crystal; symmetry; theory; total (electronic + ionic) dielectric constant
Sn2(SO4)3; R-3; ML-r2SCAN; 10
cubic Fe3Rh2Sc3O12; Ia-3d, no. 230; ML-r2SCAN+U and HSE06; 17
YAsO4; I41/a; ML-r2SCAN+U and HSE06; 12
C12H19Cl2N3OPd; P-1; ML-r2SCAN; 4.0